compound & space group & theory & energy of cohesion [eV atom⁻¹] \\
\hline
CrV$_5$F$_{24}$ & R3 & ML-r2SCAN+rVV10 & 4.78 \\
Y$_{30}$Hf$_{12}$Al$_{14}$Ga$_9$Co$_3$ & P6$_3$/mmc & ML-r²SCAN & 4.72 \\